- tetragonal Pd7Ge2Bi [I4/mmm, no. 139]: ML-DFT-r2SCAN elastic stiffness C33 194 GPa
- P4/mmm MnPt(110) on Pm-3m NbO(100): ML-r2SCAN+rVV10 interfacial contact potential 1.27 eV
- trigonal Sr2CaCs3Cl9 [P-3m1, no. 164]: ML-r2SCAN+rVV10 m*_DOS (electrons) 0.42 m_e
- hexagonal Sm5Ge3C [P6_3/mcm, no. 193]: ML-DFT-r2SCAN color coordinate L* 72.1
- trigonal Ba5P2F4 [P3m1, no. 156]: ML-DFT-r2SCAN vibrational free energy at 200 K -3.4 meV per atom
- tetragonal Ni2Cu2CaBaP4 [I-42m, no. 121]: ML-DFT-r2SCAN elastic stiffness C12 45 GPa
- monoclinic NbZr3Sc2N6 [C2/m, no. 12]: ML-DFT-r2SCAN volumetric mass density 6.49 g/cm3
- SbF5 [P42/mbc]: ML-r2SCAN+rVV10 elastic stiffness C33 44 GPa